AgSeMo2N8 (P-1) was studied in ML-r²SCAN+rVV10 shifted to the HSE06 gap, where its onset of direct absorption at 10 per μm equals 1.5 eV.

Within ML-r²SCAN+U and HSE06, ScGaNiO4 (P4122) is found to have a birefringence of 0.01.

AuZr3Os2O9 (P63/mmc) was studied in ML-DFT-r2SCAN, where its sunlight absorbed by an opaque piece equals 78 %.

Within ML-DFT-r2SCAN, Mg3Pt4NbY2 (P-4m2) is found to have a highest plasma frequency of 3.0 eV.

Ga10NiLa2 (I4/mmm) was studied in ML-DFT-r2SCAN, where its reflectance (450 nm) equals 60 %.

Sc4NiLu (Cmmm) was studied in ML-DFT-r2SCAN, where its lowest plasma frequency equals 1.9 eV.

Within ML-DFT-r2SCAN, CaSb2O11P2 (C2/c) is found to have an electron Frohlich coupling of 2.4.

MnThS3 (Cmcm) was studied in ML-DFT-r2SCAN, where its vibrational free energy (200 K) equals 11 meV/atom.